Surrogate-model predictions

Fm-3m LiBr (100) on top of P-1 CaGe2O5 (100) / estimated r2SCAN+rVV10 / work of separation 0.52 J/m²
P3121 BaZnO2 (10-10) on top of P21/c Ag2SiS3 (10-1) / estimated r2SCAN+rVV10 / work of separation 0.72 J/m²
P4/mmm BaNb4O6 (001) on top of P-3m1 Li2CeP2 (0001) / estimated r2SCAN+rVV10 (remark: this method failed a lab check: work of separation) / work of separation 1.06 J/m²
Cmcm SrSn (111) on top of P4/mmm MnIr (110) / estimated r2SCAN+rVV10 / work of separation 2.35 J/m²
Fm-3m Au (100) on top of P63/mmc PdTe (10-10) / estimated r2SCAN+rVV10 / work of separation 1.39 J/m²
R-3 Mo3Te4 (10-11) on top of P63/mmc Ti (0001) / estimated r2SCAN+rVV10 / work of separation 2.48 J/m²
Cmce Ga(111) on I41/amd HfSiO4(100) / estimated r2SCAN+rVV10 (remark: this method failed a lab check: work of separation) / work of separation 0.78 J/m²
Sr (001)/MgB-ended MgB2 (10−14) stack / estimated r2SCAN+rVV10 (remark: this method has passed no lab check, and failed one on pairs that react) / work of separation 1.57 J/m²
Pm-3m LaSn3 (100) on top of P213 RuGe (110) / estimated r2SCAN+rVV10 (remark: this method failed a lab check: work of separation) / work of separation 2.13 J/m²
Im-3m Li (100) on top of I-42d CaGeN2 (001) / estimated r2SCAN+rVV10 (remark: this method failed a lab check: work of separation) / work of separation 1.96 J/m²
P21/c MoO2(10-1) on P-3m1 Sb2Te(0001) / estimated r2SCAN+rVV10 / work of separation 0.29 J/m²
Fd-3m ScNi2 (100) on top of P-43m Cu3TaS4 (100) / estimated r2SCAN+rVV10 (remark: this method failed a lab check: work of separation) / work of separation 2.07 J/m²
Fd-3m C (100) on top of P-421m BaSe3 (001) / estimated r2SCAN+rVV10 / work of separation 0.89 J/m²
Pnma HfSi (110) on top of P63/mmc Ti (0001) / estimated r2SCAN+rVV10 / work of separation 3.88 J/m²
I4/mmm Sr2TiO4 (001) on top of P-3m1 AgScSe2 (10-10) / estimated r2SCAN+rVV10 / work of separation 0.43 J/m²
P6/mmm BaAg5 (0001) on top of Fd-3m ZnFe2O4 (111) / estimated r2SCAN+rVV10 (remark: this method failed a lab check: work of separation) / work of separation 1.8 J/m²